compound, symmetry, method, B0 [GPa]
Fe₂As₈PdPt, Amm2, ML-DFT-r2SCAN, 125